Neural-network predictions for known or invented materials.

According to ML-r2SCAN+rVV10, 2L-WS2 (SG 160) (remark: this method failed a lab check) has a reversible work of separation per unit interface area of 0.34 J/m². According to ML-r2SCAN+rVV10, bilayer CaCl2(H2O)2 (remark: this method failed a lab check) has a reversible work of separation per unit interface area of 0.41 J/m². At the ML-r2SCAN+rVV10 level, bilayer BaPSe3 (remark: this method failed a lab check) shows a reversible work of separation per unit interface area of 0.25 J/m². At the ML-r2SCAN+rVV10 level, bilayer InI3 (remark: this method failed a lab check) shows a reversible work of separation per unit interface area of 0.19 J/m². According to ML-r2SCAN+rVV10, bilayer LaBiH2Se6 (remark: this method failed a lab check) has a reversible work of separation per unit interface area of 0.29 J/m². At the ML-r2SCAN+rVV10 level, bilayer TiNBr (remark: this method failed a lab check) shows a reversible work of separation per unit interface area of 0.25 J/m². According to ML-r2SCAN+rVV10, bilayer SrB2Se6 (remark: this method failed a lab check) has a reversible work of separation per unit interface area of 0.35 J/m². According to ML-r2SCAN+rVV10, bilayer TaMoS4 (remark: this method failed a lab check) has a reversible work of separation per unit interface area of 0.38 J/m². At the ML-r2SCAN+rVV10 level, bilayer sulfur (remark: this method failed a lab check) shows a reversible work of separation per unit interface area of 0.27 J/m². According to ML-r2SCAN+rVV10, bilayer NbFe2Te2 (remark: this method failed a lab check) has a reversible work of separation per unit interface area of 0.37 J/m². At the ML-r2SCAN+rVV10 level, bilayer CuTe2I (remark: this method failed a lab check) shows a reversible work of separation per unit interface area of 0.30 J/m². According to ML-r2SCAN+rVV10, bilayer RhNiTe4 (remark: this method failed a lab check) has a reversible work of separation per unit interface area of 0.74 J/m². According to ML-r2SCAN+rVV10, bilayer VSe2I2 (remark: this method failed a lab check) has a reversible work of separation per unit interface area of 0.23 J/m². According to ML-r2SCAN+rVV10, bilayer Mg2AsTe2 (remark: this method failed a lab check) has a reversible work of separation per unit interface area of 0.28 J/m². At the ML-r2SCAN+rVV10 level, bilayer Nb3RhSe8 (remark: this method failed a lab check) shows a reversible work of separation per unit interface area of 0.36 J/m². At the ML-r2SCAN+rVV10 level, 2L-ZnGa2S4 (SG 160) (remark: this method failed a lab check) shows a reversible work of separation per unit interface area of 0.38 J/m². According to ML-r2SCAN+rVV10, bilayer GeAs2P4 (remark: this method failed a lab check) has a reversible work of separation per unit interface area of 0.31 J/m². According to ML-r2SCAN+rVV10, bilayer NbS4I (remark: this method failed a lab check) has a reversible work of separation per unit interface area of 0.25 J/m². According to ML-r2SCAN+rVV10, bilayer Zr5As2Te4 (remark: this method failed a lab check) has a reversible work of separation per unit interface area of 0.38 J/m². At the ML-r2SCAN+rVV10 level, bilayer CoPtTe4 (remark: this method failed a lab check) shows a reversible work of separation per unit interface area of 0.72 J/m². At the ML-r2SCAN+rVV10 level, bilayer Zr5Te2Se4 (remark: this method failed a lab check) shows a reversible work of separation per unit interface area of 0.40 J/m². At the ML-r2SCAN+rVV10 level, bilayer Sb2S3 (remark: this method failed a lab check) shows a reversible work of separation per unit interface area of 0.29 J/m². According to ML-r2SCAN+rVV10, 2L-MgBr2 (SG 166) (remark: this method failed a lab check) has a reversible work of separation per unit interface area of 0.17 J/m². According to ML-r2SCAN+rVV10, bilayer V2PdSe6 (remark: this method failed a lab check) has a reversible work of separation per unit interface area of 0.38 J/m². According to ML-r2SCAN+rVV10, bilayer Mg2Ga2Te5 (remark: this method failed a lab check) has a reversible work of separation per unit interface area of 0.24 J/m². At the ML-r2SCAN+rVV10 level, bilayer CrAs2S4Cl (remark: this method failed a lab check) shows a reversible work of separation per unit interface area of 0.28 J/m². According to ML-r2SCAN+rVV10, bilayer GeBi2Se4 (remark: this method failed a lab check) has a reversible work of separation per unit interface area of 0.30 J/m². At the ML-r2SCAN+rVV10 level, bilayer Sr2CdO2I2 (remark: this method failed a lab check) shows a reversible work of separation per unit interface area of 0.27 J/m². According to ML-r2SCAN+rVV10, bilayer CaI2 (remark: this method failed a lab check) has a reversible work of separation per unit interface area of 0.16 J/m². At the ML-r2SCAN+rVV10 level, bilayer TeS2 (remark: this method failed a lab check) shows a reversible work of separation per unit interface area of 0.28 J/m². At the ML-r2SCAN+rVV10 level, bilayer FeBr2 (remark: this method failed a lab check) shows a reversible work of separation per unit interface area of 0.21 J/m². At the ML-r2SCAN+rVV10 level, bilayer Ta3SiTe6 (remark: this method failed a lab check) shows a reversible work of separation per unit interface area of 0.36 J/m².